The following values are all machine-learning estimates of the named functional's results, rather than calculations or measurements. Some random noise has been added.

Property: binding energy (neutral pair relative to its separate neutral parts, positive if bound); system: a complex of the C_i defect and Re at a site normally held by Ge at nearest-neighbour separation in Ge; ML-HSE06 value: 2.5 eV.
In the case of a single Mo interstitial located at the Si(111)/Ni5Ga3 (relaxed from COD 1523251) boundary (remark: an idealized interface), the bulk-to-interface transfer energy (dopant energy at the best interface site minus that in the semiconductor) from ML-r2SCAN is -2.6 eV.
For the Te-on-Ge substitution at the boundary between Ge(110) and a film of Cu (fcc) (remark: an idealized interface), the ML-r2SCAN bulk-to-interface transfer energy (dopant energy at the best interface site minus that in the semiconductor) is -1.95 eV.
In the case of a defect pair in SiGe, ordered as zinc blende (the real alloy is random) with an interstitial Ta atom next to C occupying one Ge site, the pairing energy (isolated neutral defects minus neutral pair, positive if bound) from ML-HSE06 is 0.20 eV.
For a complex of one vacancy and three Bi on adjoining lattice sites in Ge with the vanadium interstitial attached, the attachment energy (one extra neutral interstitial joining a neutral cluster, positive if bound) expected from ML-HSE06 is 1.4 eV.
For reference, the ML-r2SCAN+rVV10 work of separation (relaxed, with the impurity staying on whichever surface gives the lower energy) for a film of Pt(111) on fluorite-type CeO2(111) with 7.9e14 atoms/cm² of H at the interface (remark: this method failed a lab check: a work of adhesion's change between two substrates) is 1.0 J/m².
The ML-r2SCAN result for the segregation energy (best interface site versus semiconductor bulk, negative values favour pile-up) of the PdGa5 (relaxed from COD 1522867)/Si(001) interface with substitutional Bi (remark: an idealized interface) is -1.4 eV.
Here the total binding energy (fully separated minus clustered, neutral charge states throughout) for a vacancy with two Se and two S on neighbouring lattice sites in Si (Fd-3m) is given by ML-HSE06 as about 11.08 eV.
Applied to the nearest-neighbour configuration of substitutional Sr on the La site and the W interstitial in LaAlO3 (R-3c), ML-HSE06 gives the neutral-pair binding energy as 4.4 eV.
ML-r2SCAN+rVV10 film-substrate work of separation (including relaxation, with the impurity remaining on the surface where it is more stable) for an overlayer of Mo(110) on Sr-ended SrHfO3(101) (orthorhombic perovskite structure) with O impurities at 3.0e14 cm⁻² at the buried interface (remark: this method failed a lab check: a work of adhesion's change between two substrates): 0.80 J/m².
The ML-r2SCAN prediction for the segregation energy (dopant energy at the best interface site minus that inside the semiconductor) of In at a site normally held by Si placed at the amorphous HfO2-on-Si(001) interface (remark: an idealized interface; a learned potential made the glass) is -0.1 eV.
The table lists the ML-HSE06 defect-pair binding energy for an extra Sc atom between lattice sites paired with substitutional Cd on the Si site at nearest-neighbour distance in Si2N2O (Cmc21) (remark: all defects neutral) as about 6.9 eV.
For Zr at an interstitial site held at a monovacancy with two Bi substituted in its first shell in germanium, the interstitial detachment energy (cost of moving the added interstitial far from the cluster, all species neutral) at the ML-HSE06 level of theory is 1.7 eV.
Next is Au(111)/BaO-ended BaZrO3(001) (cubic perovskite structure) with 12.5 atoms of H per square nanometre between film and substrate (remark: this method failed a lab check: a work of adhesion's change between two substrates), where ML-r2SCAN+rVV10 puts the interfacial work of separation at 0.9 J/m².
The value we adopt for the ML-HSE06 association energy (energy released on pairing, with all species neutral) of InGaZnO4 with Ta at an interstitial site sitting right next to vanadium at an interstitial site is 0.4 eV.
The ML-HSE06 prediction for the capture energy (drop in energy on adding one neutral interstitial to the neutral cluster) of Na at an interstitial site bound to a vacancy whose nearest neighbours include four Sb in Si is 1.6 eV.
In this work, the impurity-modified work of separation for CuAu(101) deposited over 1/2 ML of Cr on MoO2(-101) (tugarinovite structure) (remark: this method has passed no lab check, and failed one on pairs that react) at the ML-r2SCAN+rVV10 level is about 2.0 J/m².
The value we adopt for the ML-r2SCAN+rVV10 interfacial work of separation of an interface holding Mn at 1.12 monolayer coverage between In(101) and B-ended aluminium diboride-type MgB2(0001) (remark: this method has passed no lab check, and failed one on pairs that react) is about 3.0 J/m².
